Estimated by a model fitted to DFT

* ferroelectric orthorhombic HfO2, complex of a Ti-for-Hf substitution and a Mo-for-Hf substitution: ML-HSE06 (remark: shallow levels aren't counted) trap level Et − Ev (−1/−2) 4.63 eV